At the ML-r²SCAN level, TmLu2Co9 (R-3m) shows a ρλ along the most favorable axis of 13.8 ×10⁻¹⁶ Ω m².